Estimates from a network trained on simulations for real and hypothetical materials:

CrVSnC [P3m1, No. 156] by ML-r²SCAN → imaginary part of the interband dielectric function at 5 eV 13